# ML estimates for known or invented materials (not first-principles results)

compound, symmetry, case, functional, surface energy σ [J/m²]
BaPdAgIn, R3m, (11-20) surface plane, ML-r2SCAN meta-GGA, 0.7